Estimates, from a fitted model

For each compound: ML-estimated bulk modulus B [GPa]; ML-estimated Debye θ [kelvins]; ML-estimated total thermal conductivity [W m⁻¹ K⁻¹]; ML-estimated Young's modulus [gigapascals]; ML-estimated highest phonon frequency [cm^-1]
Fe2La is 76 223 8.1 67 236
Nb0.9Pt0.1C0.964 is 288 625 19.1 400 717
CoN2 is 230 712 40.2 350 1053
Cr2ScRbS8 is 24.5 251 1.64 38 491
Ba0.36Sr0.64ZrO3 [Imma] is 152 524 3.28 220 792
CrC6S6 is 13.6 220 3.74 18 1616
Y2SrFe2O7 is 159 485 4.00 190 684
TlTa2C [P6_3/mmc] is 190 279 25.4 210 640